Estimated by a model fitted to DFT

surrogate r2SCAN+rVV10 run on Fd-3m YNi2(111) on Fm-3m La(111) finished: work per unit area to separate the interface into two free surfaces = 2.47 J/m^2
surrogate r2SCAN+rVV10 run on Im-3m Ta(110) on R-3m NaTlO2(10-14) (remark: this method failed a lab check: work of separation) finished: work per unit area to separate the interface into two free surfaces = 4.43 J/m^2
surrogate r2SCAN+rVV10 run on niobium-tin(110) (Pm3̄n)/HfW₂(110) (Fd3̄m) interface finished: work per unit area to separate the interface into two free surfaces = 6.88 J/m^2
surrogate r2SCAN+rVV10 run on ScRh₃(111) (Pm3̄m)/CaMg₂Bi₂(0001) (P3̄m1) interface (remark: this method failed a lab check: work of separation) finished: work per unit area to separate the interface into two free surfaces = 1.98 J/m^2
surrogate r2SCAN+rVV10 run on SrPd₂(100) (Fd3̄m)/potassium magnesium fluoride (100) (Pm3̄m) interface (remark: this method failed a lab check: work of separation) finished: work per unit area to separate the interface into two free surfaces = 0.89 J/m^2
surrogate r2SCAN+rVV10 run on iridium oxide (110) (P4₂/mnm)/zinc sulfide (110) (F4̄3m) interface (remark: this method failed a lab check: work of separation) finished: work per unit area to separate the interface into two free surfaces = 1.23 J/m^2
surrogate r2SCAN+rVV10 run on dimolybdenum carbide (111) (Pbcn)/hafnium oxide (001) (P4₂/nmc) interface (remark: this method failed a lab check: work of separation) finished: work per unit area to separate the interface into two free surfaces = 1.9 J/m^2
surrogate r2SCAN+rVV10 run on Zr₃GeO₈(001) (I4̄2m)/dicalcium stannide (100) (Pnma) interface finished: work per unit area to separate the interface into two free surfaces = 1.16 J/m^2